compound	symmetry	system	functional	ΔEf [eV]
lead zirconate	P4mm	neutral O-site vacancy, O-rich	ML-HSE06 hybrid DFT	5.24
TlInS₃	R3m	neutral S-site vacancy, S-rich	ML-r2SCAN+rVV10	0.95
Tl₃NpTe₄	Cmmm	neutral Te-site vacancy, Te-rich	ML-r2SCAN+rVV10	1.28
FeCo₂B	Pnma	neutral Fe-site vacancy, Fe-rich	ML-r2SCAN meta-GGA	1.79
Mg6ZnCoO8	P4/mmm	neutral O vacancy, O-rich	ML-r2SCAN meta-GGA	5.71
Ag₂GeSe₂S	Cmc2₁	neutral Ag-site vacancy, Ag-rich	ML-r2SCAN+rVV10	0.47
Y₂SeS₂	Cc	neutral S-site vacancy, S-rich	ML-r2SCAN meta-GGA	4.73
diniobium nitride	Pmmn	neutral Nb-site vacancy, Nb-rich	ML-r2SCAN meta-GGA	2.78